{"formula": "HfCoAs", "sg": "Pnma", "xc": "ML-r2SCAN meta-GGA", "interband ε_2 at 1.25 eV": 31.2}
{"formula": "AgPtTeSe₂", "sg": "Cmc2₁, #36", "xc": "ML-r2SCAN meta-GGA", "absorptance averaged over the solar spectrum in the opaque limit [%]": 55.9}